## Ge₂₂H₂₄Cl₄Pd₂Li₆S₂ (P-1, #2)
ML-r2SCAN+rVV10 results
predicted band gap: 0.41 eV

## Ta₆Mn₅Co (Immm, #71)
ML-r²SCAN results
predicted band gap: 0.00 eV